Rough figures, taken from calculations and perturbed at random

monoclinic HfO2, Ta_Hf-N_i complex by approximate HSE06 (remark: Ta_Hf–N_i can rearrange into a lower defect; N_i(-3) can rearrange into a lower defect; the host may rearrange around N_i(-3); N_i can rearrange into a lower defect) -> complex binding energy, Ta_Hf(-1) + N_i(-3) → Ta_Hf–N_i(-4) -0.05 eV